# Properties predicted by machine learning for real and hypothetical materials (not first-principles results)

[ML-PBEsol] SmMn2Co4Si8 [#181]: resistivity ρ at 300 K = 93 uOhm cm
[ML-r2SCAN] SrIr2CRh [Cmcm]: resistivity ρ at 300 K = 27.2 uOhm cm
[ML-PBEsol] Ni6B5 [#151]: resistivity ρ at 300 K = 42.6 uOhm cm
[ML-r2SCAN] Zr4GaGe [I422]: resistivity ρ at 300 K = 35.0 uOhm cm
[ML-r2SCAN] Ge3Ir3O11 [P21/c]: resistivity ρ at 300 K = 41.3 uOhm cm
[ML-r2SCAN] U2RuC2 [#139]: resistivity ρ at 300 K = 37.5 uOhm cm
[ML-r2SCAN] Pt3P4 [P21/c]: resistivity ρ at 300 K = 23.6 uOhm cm
[ML-PBEsol] Sc5PO4 [Immm]: resistivity ρ at 300 K = 30.7 uOhm cm
[ML-PBEsol] Mn3Zn5 [#65]: resistivity ρ at 300 K = 25.7 uOhm cm
[ML-r2SCAN] CaIn2 [#74]: resistivity ρ at 300 K = 23.3 uOhm cm
[ML-r2SCAN] Sr3Cu3Zn8 [#71]: resistivity ρ at 300 K = 29.9 uOhm cm
[ML-PBEsol] Cu5Ge3 [#193]: resistivity ρ at 300 K = 18.5 uOhm cm
[ML-r2SCAN] Ti2PH [P-3m1]: resistivity ρ at 300 K = 22.1 uOhm cm
[ML-PBEsol] Rh3Cu [#166]: resistivity ρ at 300 K = 7.2 uOhm cm
[ML-r2SCAN] AlB [Im-3]: resistivity ρ at 300 K = 5.0 uOhm cm
[ML-PBEsol] ScBeSi [P-6m2]: resistivity ρ at 300 K = 14.1 uOhm cm
[ML-PBEsol] BaLaFe2O6 [#123]: resistivity ρ at 300 K = 38.6 uOhm cm
[ML-PBEsol] CrGa2S2 [I4/mmm]: resistivity ρ at 300 K = 48 uOhm cm
[ML-r2SCAN] Nb3Cr2C2N [#75]: resistivity ρ at 300 K = 62 uOhm cm
[ML-PBEsol + spin-orbit coupling] SrRhGa6 [#123]: resistivity ρ at 300 K = 19.5 uOhm cm
[ML-r2SCAN] Nb4SnTe3 [#13]: resistivity ρ at 300 K = 133 uOhm cm
[ML-r2SCAN] TiAlB [#74]: resistivity ρ at 300 K = 18.3 uOhm cm
[ML-r2SCAN] BaLiAg [P213]: resistivity ρ at 300 K = 66 uOhm cm
[ML-r2SCAN] ErPdZn [#189]: resistivity ρ at 300 K = 48 uOhm cm
[ML-r2SCAN] SrFe2Si2 [#139]: resistivity ρ at 300 K = 49 uOhm cm
[ML-r2SCAN] Ni8PdCu [#83]: resistivity ρ at 300 K = 3.57 uOhm cm
[ML-PBEsol] Ni5Rh3 [#119]: resistivity ρ at 300 K = 6.9 uOhm cm
[ML-r2SCAN] ScHfB4 [#191]: resistivity ρ at 300 K = 7.1 uOhm cm
[ML-r2SCAN] CaAl3Zn4Co19 [#89]: resistivity ρ at 300 K = 23.2 uOhm cm
[ML-PBEsol] CoMg3 [#136]: resistivity ρ at 300 K = 31.7 uOhm cm
[ML-r2SCAN] Sc3Ca5 [#63]: resistivity ρ at 300 K = 62 uOhm cm
[ML-PBEsol + spin-orbit coupling] Cr2Ga4Pt4RhAu2 [#164]: resistivity ρ at 300 K = 40.2 uOhm cm